C6H18CaN4O12S2 (P-1) by ML-r2SCAN+rVV10 -> m_e* 11.4 mₑ
monoclinic Rb5TlAt6 (C2/m) by ML-r2SCAN+rVV10 -> estimated bandgap energy 3.57 eV
Cr2VS4 (Pbam), (110) surface by ML-DFT-r2SCAN -> vacuum work function 5.19 eV
hexagonal Nb4LuTe8 (P63/mmc) by ML-DFT-r2SCAN -> ΔH_f -0.72 eV per atom
Nb6VGe (I4/mmm) by ML-DFT-r2SCAN -> intraband plasma frequency 3.52 eV
tetragonal Ag6GeO4(CrO4) (I41/amd), substitutional Fe on the Ge site by an ML model of the study of a defect (r2SCAN, against HSE06's band edges) (remark: further charges may be stable) -> defect formation energy at mid-gap under the most favorable growth conditions 1.00 eV
triclinic ordered AcTa0.5Nb0.5S2O2 (P-1) by ML-DFT-r2SCAN -> K_0 87 GPa
monoclinic C6H10O6 (C2), neutral vacancy on the C sublattice, C-rich by ML-DFT-r2SCAN -> E_form 0.92 eV